Calculated results with some random noise added

crystal, system, functional, remark, ε(1-/2-) − Ev [eV]
monoclinic hafnium oxide, Ca_{Hf}-Ca_{Hf} pair, approximate HSE, the host may rearrange around Ca_Hf–Ca_Hf(-1); the host may rearrange around Ca_Hf–Ca_Hf(-2), 1.4